Surrogate-model predictions

estimated DFT (r2SCAN) run on Ta (Im-3m), O migration by the vacancy mechanism, bcc, on Ta's site, paired with a vacancy of Ta finished: migration barrier = 1.04 eV
ML-predicted DFT (r2SCAN) run on Ge (Fd-3m), Ta migration by the interstitial mechanism, diamond-cubic, charge +1 finished: migration barrier = 1.56 eV
surrogate hybrid DFT (HSE06) run on BAs (boron arsenide) (F-43m, cubic), platinum interstitial migration, zinc-blende, neutral charge state finished: migration barrier = 1.23 eV
ML-estimated DFT (r2SCAN) run on TiO2 (titanium dioxide) (I4_1/amd, tetragonal), selenium interstitial migration, anatase, neutral charge state finished: migration barrier = 1.12 eV
surrogate DFT (r2SCAN) run on ZrO2 (P21/c), W migration by the interstitial mechanism, monoclinic, charge +4 finished: migration barrier = 2.49 eV
ML-DFT (r2SCAN) run on Al2O3 (alumina) (R-3c, rhombohedral), nitrogen interstitial migration, corundum, 1- charge state finished: migration barrier = 1.68 eV
ML-DFT (r2SCAN) run on Pt (platinum) (Fm-3m, cubic), V_Pt-mediated Pd_Pt diffusion, fcc finished: migration barrier = 1.38 eV
ML-estimated hybrid DFT (HSE06) run on SiO2 (silica) (P3_221, trigonal), sulfur interstitial migration, α-quartz, 2+ charge state finished: migration barrier = 1.05 eV
ML-predicted DFT (r2SCAN) run on Ru (ruthenium) (P6_3/mmc, hexagonal), V_Ru-mediated I_Ru diffusion, hcp finished: migration barrier = 2.33 eV
estimated hybrid DFT (HSE06) run on GeO2 (germanium dioxide) (P4_2/mnm, tetragonal), molybdenum interstitial migration, rutile, 1+ charge state finished: migration barrier = 1.7 eV
ML-estimated DFT (r2SCAN) run on Ag (silver) (Fm-3m, cubic), fluorine interstitial migration, fcc finished: migration barrier = 0.3 eV
estimated DFT (r2SCAN) run on Y3Al5O12 (Ia-3d), Se migration by the interstitial mechanism, garnet, charge +6 finished: migration barrier = 2.29 eV
ML-predicted DFT (r2SCAN) run on ZrSiO4 (zirconium silicate) (I4_1/amd, tetragonal), arsenic interstitial migration, zircon-type, 1- charge state finished: migration barrier = 0.65 eV
ML-DFT (r2SCAN) run on InP (indium phosphide) (F-43m, cubic), V_P-mediated Se_P diffusion, zinc-blende, 2- charge state finished: migration barrier = 2.43 eV
estimated hybrid DFT (HSE06) run on YOF (yttrium oxyfluoride) (R-3m, rhombohedral), zirconium interstitial migration, rhombohedral, 1+ charge state finished: migration barrier = 1.77 eV
ML-estimated DFT (r2SCAN) run on SiC (silicon carbide) (F-43m, cubic), vanadium interstitial migration, 3C, 2+ charge state finished: migration barrier = 2.87 eV